MgZrS2 (P63/mmc, no. 194), (0001) slab | ML-DFT (r2SCAN) | surface energy σ: 1.26 J/m2
CdInAsS (R3m, no. 160), Y substitutional on Cd, growth conditions giving the lowest defect formation energy | ML-r2SCAN+rVV10 with HSE06 band edges (remark: further charges may be stable) | defect formation enthalpy with the Fermi energy at midgap: 1.06 eV
Ba2GeB (Pmmm, no. 47) | ML-DFT (r2SCAN) | modulus of elasticity in shear: 15.7 GPa
Ni2B(110)/AgInO2(01-12) interface | ML-r2SCAN+rVV10 with HSE06 band edges (remark: this method failed a lab check) | n-SBH: 0.05 eV